Note: every value here is a machine-learned estimate of the named method's result; none was calculated or measured. Some random noise has been added.

Q: What is the estimated r2SCAN segregation energy (dopant energy at the best interface site minus that inside the semiconductor) for amorphous TaYO4 on Si(001) with a single Ta interstitial at the interface (remark: an idealized interface; a learned potential made the glass)? A: about 0.0 eV.
The interfacial segregation energy obtained with estimated r2SCAN for the Os (hcp)/SiGe(001) heterointerface hosting an interstitial Au atom (remark: an idealized interface) is -2.3 eV.
This section concerns an overlayer of W(110) on Ni2Si(210) (Co2Si structure) with 1.4e15 N atoms per square centimetre at the buried interface (remark: not checked against measurements), whose film-substrate work of separation (including relaxation, with the impurity remaining on the surface where it is more stable) in estimated r2SCAN is 1.65 J/m2.
Going by estimated r2SCAN, the energy of segregation (dopant at the optimal interface site minus dopant in the semiconductor) for a single Cl interstitial at the Pd/Si(110) interface (remark: an idealized interface) should be about -2.9 eV.
[estimated HSE06] The neutral binding energy (referenced to the two isolated neutral defects, positive if pairing is favoured) for the nearest-neighbour configuration of La at a site normally held by Ge and a single Au atom replacing Si in SiGe (F-43m) is 1.6 eV.
The estimated HSE06 pair binding strength (energy by which the neutral pair lies below its separate neutral constituents) for a defect pair in zinc-blende BAs with Sc on the B sublattice next to one Cu atom in an interstitial position is 1.8 eV.
Method: estimated r2SCAN; property: best-site segregation energy; structure: interstitial vanadium at the buried interface of YGe (CrB type)-covered Si(001) (remark: an idealized interface); value: -0.5 eV.
As for an interstitial Pt atom added to a vacant site bordered by four Te in substitutional positions in Si (Fd-3m), the interstitial detachment energy (cost of moving the added interstitial far from the cluster, all species neutral) with estimated HSE06 comes out at 0.49 eV.
Estimated r2SCAN | the Ni(111)/cubic perovskite-type KTaO3(110) boundary decorated with Cl at 0.56 monolayer coverage (remark: not checked against measurements) | separation energy per unit area (after relaxation, impurity kept on the side that minimizes the energy) | 0.0 J/m2
Our estimated HSE06 estimate of the defect-defect binding energy for O at a site normally held by As and the Ag-on-B substitution side by side in BAs (F-43m) (remark: all defects neutral) is 3.12 eV.
